Estimates, from a fitted model

# ML-estimated average volume per atom [Å³]; ML-estimated Young modulus [GPa]
Pd2S2F3 [C2/c]: 16.37, 37
BF: 14.38, 12
As4O5: 16.45, 30
Cs6PtBr8: 40.9, 16
LiH4Ni4SeO6F3: 9.82, 90
CsAl7 [R-3m, rhombohedral]: 22.9, 77
ZrC0.8N0.2 [Fm-3m]: 12.91, 420
Ag2MoH2O3F4: 12.45, 29
CsLi2Be6Bi5O15: 13.79, 78
V2Sr2H8C2N2O7: 10.54, 56
BaSeS3: 27.2, 35
NbMo2O8: 15.25, 69
CdAgSeCl: 24.1, 31
CuV(GeO3)2 [C2/c, monoclinic]: 11.47, 130
Nb10S40I3: 24.3, 31
Ba2FeFO3: 16.15, 100
C2NSBr2F: 20.9, 11
CsHf4CrO12: 13.91, 150
Dy2Ru2O7: 11.89, 220
AuSe6Sn2Zr [Pmc21, orthorhombic]: 25.0, 42
Ni3Sb2Br4O4: 19.88, 46
Eu2.99K0.01S4: 22.0, 80
Eu4MgRh: 33.2, 35
Ag(NiS)2: 15.21, 90